Properties predicted by machine learning for possibly hypothetical materials

| Crystal | Symmetry | Functional | Remark | Result |
|---|---|---|---|---|
| La3Ti4Si4Pt | P3 | ML-r2SCAN, quasi-harmonic to first order | - | mean linear thermal expansion at 300 K by r2SCAN 9 10⁻⁶/K |
| intermetallic ScHfCr4 | F-43m | ML-HSE06 | - | predicted band gap 0.0 eV |
| CuSbS2(100)/Si(110) junction, coincidence cell 3 | - | ML-r2SCAN+rVV10 with HSE06 band edges | - | valence offset (film less substrate) -0.2 eV |
| Si(110) contacted by ZrN, with segregated Hf | - | ML-r2SCAN with HSE06 band edges | this method failed a lab check | electron barrier 0.4 eV |
| strontium lutetium sodium sulfide Sr2LuNa5S6 | C2/m | ML-HSE06 | - | predicted band gap 3.8 eV |
| InxGa1−xAs (x = 0.4375)/AlxGa1−xAs (x = 0.0625) heterostructure, pseudomorphic on InP(001) | - | ML-HSE06 + SOC | this method failed a lab check | hole barrier from the first layer into the second -0.1 eV |
| NbSe2(0001) contact to Ba2BiSbO6(10-11) | - | ML-r2SCAN+rVV10 with HSE06 band edges | this method failed a lab check | electron barrier 2.5 eV |
| C2Rh2Sb | C2/c | ML-r2SCAN+rVV10 | - | shear modulus 44 GPa |